Within an ML model of a learned potential, amorphous Te$_{44}$Si$_{24}$As$_{23}$Se$_9$ is found to have a ρ of 4.36 g cm⁻³. Mg$_2$PdSb (magnesium palladium antimonide) (Imm2) was studied in ML-r2SCAN meta-GGA, where its intraband plasma frequency equals 4.87 eV. AgGaTe$_2$(110) [I$\bar{4}$2d]/Mo$_2$N(001) [I4$_1$/amd] was studied in ML-r²SCAN+rVV10 (remark: this method failed a lab check), where its separation work equals 1.61 J m⁻². The ($\bar{1}$11) surface plane of LiMo$_3$S$_4$ (lithium molybdenum sulfide) (P$\bar{1}$) was studied in an ML model of the study of adsorption in HSE06+D4 (starting from r²SCAN's structures), where its energy of adsorption of hydrogen from D4-corrected HSE06 equals -0.08 eV. the ScPdSb(110) [F$\bar{4}$3m]/GdGaO$_3$(100) [Pnma] interface was studied in ML-r²SCAN+rVV10 with HSE06 band edges (remark: 4f levels left out), where its E$_v$(ScPdSb) - E$_v$(GdGaO$_3$) equals 4.14 eV. the ScTi/amorphous HfO$_2$ interface was studied in ML-r2SCAN meta-GGA (remark: a learned potential made the glass; this method failed a lab check), where its effective work function of the metal on the dielectric equals 3.38 eV. Within ML-RPBE, the full-Heusler Fe$_2$MnGe(110) surface is found to have a RPBE ΔE$_{ads}$(*N) of -0.97 eV. Within ML-r2SCAN meta-GGA, a dilute solid solution of nickel in Mn (I$\bar{4}$3m) is found to have an E$_{sol}$ relative to the pure solute element of -0.53 eV. Ta9Ag2SnSbS16 (Pmn21) was studied in ML-r²SCAN+rVV10, where its intraband plasma frequency equals 1.68 eV. Within ML-r2SCAN meta-GGA, TiMn$_5$I$_3$ (titanium manganese iodide) (C2/m) is found to have an estimated bandgap of 0.00 eV. NaH(100) [Fm$\bar{3}$m]/AgAlSe$_2$(101) [I$\bar{4}$2d] was studied in ML-r²SCAN+rVV10 (remark: this method failed a lab check), where its separation work equals 0.59 J m⁻². Within an ML model of a dielectric-dependent hybrid+SOC, the junction between PbHfO$_3$ and Sr$_{0.5}$Pb$_{0.5}$HfO$_3$ on PrScO$_3$(001) (remark: this method failed a lab check) is found to have an E$_v$(PbHfO$_3$) - E$_v$(Sr$_{0.5}$Pb$_{0.5}$HfO$_3$) of 0.03 eV. Within ML-r²SCAN and HSE06, ZnMg2O3 (C2/m) is found to have a low-frequency dielectric constant of 13.5. Within ML-r2SCAN meta-GGA, the (001) surface plane of BiPd$_2$O$_4$ (bismuth palladium oxide) (P$\bar{1}$) is found to have a workfunction of 4.37 eV. A substitutional Zn impurity at the Al site in alumotantite (AlTaO$_4$) was studied in an ML model of the study of a defect (r²SCAN, against HSE06's band edges) (remark: further charges may be stable), where its mid-gap defect formation energy in the most favourable chemical-potential limit equals 0.65 eV. A substitutional Si impurity at the Al site in Ga$_2$AlN$_3$ (gallium aluminum nitride) (Imm2) (at the chemical potential limit most favorable to the defect) was studied in ML-r²SCAN with HSE06 band edges (remark: further charges may be stable), where its formation energy with the Fermi level at midgap equals -0.58 eV. Within ML-r²SCAN+rVV10, amorphous Si67Zn13Ca12Al8 oxide (remark: a learned potential made the glass) is found to have a ρ of 2.70 g cm⁻³. the junction between β-Ga$_2$O$_3$ and β-AlGaO$_3$ on β-Ga$_2$O$_3$($\bar{2}$01) was studied in an ML model of a dielectric-dependent hybrid+SOC (remark: this method failed a lab check), where its E$_v$(β-Ga$_2$O$_3$) - E$_v$(β-AlGaO$_3$) equals 0.18 eV. the In$_2$SbAs(10$\bar{1}$1) surface (R3m) was studied in ML-r²SCAN+rVV10, where its E$_{surf}$ equals 0.69 J m⁻². Within ML-r²SCAN+rVV10, the SnTePt$_4$(111) surface (Cm) is found to have an E$_{surf}$ of 1.15 J m⁻². Within ML-r2SCAN meta-GGA, the intermetallic MoPd$_2$(10$\bar{1}$0) surface (P6$_3$/mmc) is found to have an E$_{surf}$ of 2.05 J m⁻². A neutral N vacancy in Sr2NpN3 (C2/m) (N-rich) was studied in ML-r²SCAN+rVV10, where its formation energy equals 2.68 eV. Within ML-r2SCAN meta-GGA, the NaBaScMoO$_6$(111) surface (P4/nmm) is found to have an E$_{surf}$ of 1.03 J m⁻². ZnGe$_2$Sb$_2$ (Pc) was studied in ML-r²SCAN+rVV10, where its ΔH$_f$ equals 0.00 eV/atom.